ML estimates (not simulated directly):

* Ta2Nb2O11 [Pc]: ML-DFT-r2SCAN modulus of rigidity 57 GPa